A fitted model's guesses (not first-principles results).

We ran ML-r2SCAN meta-GGA on ZrRh7As2 (space group I4/mmm, no. 139) and found that its shear modulus μ is 87 GPa.
When Au3Al2Si (space group Pmma, no. 51) is calculated with ML-r2SCAN meta-GGA, the shear modulus μ is 33 GPa.
When ordered Hf0.5Zr0.5Sb0.5P0.5 (space group P-3m1, no. 164) is calculated with ML-r2SCAN meta-GGA, the shear modulus μ is 73 GPa.
When BaGa4Te7 (space group Pmn21, no. 31) is calculated with ML-r2SCAN meta-GGA, the shear modulus μ is 12 GPa.
When TiPH8NF6 (space group P-3m1, no. 164) is calculated with ML-r2SCAN+rVV10, the shear modulus μ is 8 GPa.
We ran ML-r2SCAN meta-GGA on Ga4As3N (space group P-43m, no. 215) and found that its shear modulus μ is 51 GPa.
When Sc2SAs (space group P63/mmc, no. 194) is calculated with ML-r2SCAN meta-GGA, the shear modulus μ is 64 GPa.
We ran ML-r2SCAN+rVV10 on (PO)F·4HF (space group Cc, no. 9) and found that its shear modulus μ is 7 GPa.
When Sr3Zn3Al2 (space group P4mm, no. 99) is calculated with ML-DFT (PBEsol), the shear modulus μ is 20 GPa.
When YGdW2O8 (space group P1) is calculated with ML-r2SCAN+U, the shear modulus μ is 61 GPa.
We ran ML-r2SCAN meta-GGA on CaY3S4 (space group Cmmm) and found that its shear modulus μ is 53 GPa.
We ran ML-r2SCAN meta-GGA on Sc2Zn7Cr6P2O24 (space group R-3m, no. 166) and found that its shear modulus μ is 78 GPa.
We ran ML-r2SCAN meta-GGA on K2BaCuGaSi3 (space group Pmn21, no. 31) and found that its shear modulus μ is 17 GPa.
When Dy2Zn3Te4S2 (space group Pnma) is calculated with ML-r2SCAN+D4, the shear modulus μ is 25 GPa.
When SrCaCo2Ge2 (space group P4/nmm) is calculated with ML-r2SCAN meta-GGA, the shear modulus μ is 31 GPa.
When RuAl5 (space group C2/m, no. 12) is calculated with ML-r2SCAN meta-GGA, the shear modulus μ is 70 GPa.
When LiNiCr(NbO4)2 (space group Pmn21, no. 31) is calculated with ML-r2SCAN+U, the shear modulus μ is 81 GPa.
We ran ML-r2SCAN+rVV10 on Mg3Mn(BF4)8 (space group P2/m, no. 10) and found that its shear modulus μ is 16 GPa.
When ordered Zr1.5Hf0.5CSe (space group P3m1, no. 156) is calculated with ML-r2SCAN meta-GGA, the shear modulus μ is 117 GPa.
We ran ML-r2SCAN meta-GGA on Rh4InGe (space group Pnma) and found that its shear modulus μ is 60 GPa.
We ran ML-r2SCAN meta-GGA on Y2Al3Si (space group P6/mmm, no. 191) and found that its shear modulus μ is 66 GPa.
When Mn13Y4Ge2Sb2O28 (space group C2/m, no. 12) is calculated with ML-r2SCAN+U, the shear modulus μ is 51 GPa.
When KZr4TiN5 (space group Ima2, no. 46) is calculated with ML-r2SCAN meta-GGA, the shear modulus μ is 89 GPa.
When BiNaO3 (space group Pnma, no. 62) is calculated with ML-r2SCAN meta-GGA, the shear modulus μ is 57 GPa.
We ran ML-r2SCAN+rVV10 on CaIn5Te3 (space group Cmm2) and found that its shear modulus μ is 14 GPa.
When Au4Zn (space group I4/m, no. 87) is calculated with ML-r2SCAN meta-GGA, the shear modulus μ is 19 GPa.
We ran ML-r2SCAN meta-GGA on NaCr4C4 (space group I4/m, no. 87) and found that its shear modulus μ is 77 GPa.
When La2Ir4Ge3P (space group Fmmm, no. 69) is calculated with ML-r2SCAN meta-GGA, the shear modulus μ is 73 GPa.
We ran ML-r2SCAN meta-GGA on AlCr4S8 (space group F-43m) and found that its shear modulus μ is 34 GPa.
We ran ML-r2SCAN meta-GGA on Sr3Pd2Al4 (space group C2/m, no. 12) and found that its shear modulus μ is 22 GPa.
When MgAlSb2 (space group P-3m1, no. 164) is calculated with ML-r2SCAN meta-GGA, the shear modulus μ is 20 GPa.
We ran ML-r2SCAN+U on Na3La3Ni4W5O25 (space group P-1, no. 2) and found that its shear modulus μ is 64 GPa.